Predictions of a model fitted to DFT for known or invented materials (not first-principles results):

[ML-r²SCAN+rVV10] LiSm2YTe5 (Fddd), neutral Y vacancy, Y-rich: ΔEf = 6.76 eV
[ML-r²SCAN+U] LaNiRh3O7 (Cmme), neutral O vacancy, O-rich chemical potentials: ΔEf = 3.22 eV
[ML-r²SCAN+rVV10] Ca2InN (Cmcm), neutral Ca vacancy, Ca-rich chemical potentials: ΔEf = 3.81 eV
[ML-r²SCAN+U] olivine-type NaSmGeO4, neutral O vacancy, O-rich chemical potentials: ΔEf = 4.12 eV